Compound & Theory & Remark & Result \\
\hline
Mo3Nb on amorphous SiO2 & ML-r2SCAN & a learned potential made the glass; this method failed a lab check & effective metal work function 3.96 eV \\
amorphous Si$_{0.84}$Al$_{0.16}$O$_{0.881}$N$_{0.692}$ & ML-r2SCAN+rVV10 & a learned potential made the glass & Young's modulus (Y) 157 GPa \\